K0.5Ag0.5NbO3/KTaO3 heterojunction on Ba0.5Pb0.5TiO3(001)
functional: an ML model of a dielectric-dependent hybrid + SOC
remark: this method failed a lab check
valence band offset (K0.5Ag0.5NbO3 relative to KTaO3): 0.5 eV

KNbO3/K0.5Ag0.5NbO3 heterojunction on KNbO3(001)
functional: an ML model of a dielectric-dependent hybrid + SOC
remark: this method failed a lab check
valence band offset (KNbO3 relative to K0.5Ag0.5NbO3): -0.3 eV

β-Al0.5Ga1.5O3/β-Al1.5In0.5O3 on β-Al0.5In0.25Ga1.25O3(010)
functional: an ML model of a dielectric-dependent hybrid + SOC
remark: this method failed a lab check
valence band offset (β-Al0.5Ga1.5O3 relative to β-Al1.5In0.5O3): 0.3 eV

Ba0.5Pb0.5HfO3/BaZrO3 heterojunction on LaInO3(001)
functional: an ML model of a dielectric-dependent hybrid + SOC
remark: this method failed a lab check
valence band offset (Ba0.5Pb0.5HfO3 relative to BaZrO3): 0.8 eV

β-Al1.25Ga0.75O3/β-Al0.5In0.25Ga1.25O3 on β-Ga2O3(010)
functional: an ML model of a dielectric-dependent hybrid + SOC
remark: this method failed a lab check
valence band offset (β-Al1.25Ga0.75O3 relative to β-Al0.5In0.25Ga1.25O3): -0.2 eV

LaInO3/BiAl0.25Sc0.75O3 heterojunction on KNb0.5Sb0.5O3(001)
functional: an ML model of a dielectric-dependent hybrid + SOC
remark: this method failed a lab check
valence band offset (LaInO3 relative to BiAl0.25Sc0.75O3): -0.7 eV

CaZr0.5Hf0.5O3/KTa0.25Sb0.75O3 on BaTi0.25Ge0.75O3(001)
functional: an ML model of a dielectric-dependent hybrid + SOC
remark: this method failed a lab check
valence band offset (CaZr0.5Hf0.5O3 relative to KTa0.25Sb0.75O3): 0.3 eV

BaTiO3/La0.5Y0.5ScO3 heterojunction on Sr0.5Pb0.5TiO3(001)
functional: an ML model of a dielectric-dependent hybrid + SOC
remark: this method failed a lab check
valence band offset (BaTiO3 relative to La0.5Y0.5ScO3): 0.3 eV

La0.5Y0.5ScO3/La0.5Y0.5Al0.25Sc0.75O3 heterojunction on AgTa0.25Nb0.75O3(001)
functional: an ML model of a dielectric-dependent hybrid + SOC
remark: this method failed a lab check
valence band offset (La0.5Y0.5ScO3 relative to La0.5Y0.5Al0.25Sc0.75O3): 0.0 eV

KTaO3/BiGaO3 heterojunction on LaScO3(001)
functional: an ML model of a dielectric-dependent hybrid + SOC
remark: this method failed a lab check
valence band offset (KTaO3 relative to BiGaO3): -0.8 eV

Ba0.5Sr0.5Sn0.25Ge0.75O3/KNbO3 on BaTiO3(001)
functional: an ML model of a dielectric-dependent hybrid + SOC
remark: this method failed a lab check
valence band offset (Ba0.5Sr0.5Sn0.25Ge0.75O3 relative to KNbO3): 0.1 eV

KTaO3/NaSbO3 heterojunction on SrTiO3(001)
functional: an ML model of a dielectric-dependent hybrid + SOC
remark: this method failed a lab check
valence band offset (KTaO3 relative to NaSbO3): 0.5 eV

BiGaO3/LaGaO3 heterojunction on KTaO3(001)
functional: an ML model of a dielectric-dependent hybrid + SOC
remark: this method failed a lab check
valence band offset (BiGaO3 relative to LaGaO3): 0.9 eV

β-Al1.5Ga0.5O3/β-Al0.75In0.25GaO3 heterojunction on β-Al0.5In0.5GaO3(010)
functional: an ML model of a dielectric-dependent hybrid + SOC
remark: this method failed a lab check
valence band offset (β-Al1.5Ga0.5O3 relative to β-Al0.75In0.25GaO3): -0.1 eV

LaInO3/Ba0.5Ca0.5Zr0.25Hf0.75O3 heterojunction on LaInO3(001)
functional: an ML model of a dielectric-dependent hybrid + SOC
remark: this method failed a lab check
valence band offset (LaInO3 relative to Ba0.5Ca0.5Zr0.25Hf0.75O3): 0.6 eV

SrSnO3/KTaO3 heterojunction on BaTiO3(001)
functional: an ML model of a dielectric-dependent hybrid + SOC
remark: this method failed a lab check
valence band offset (SrSnO3 relative to KTaO3): -0.5 eV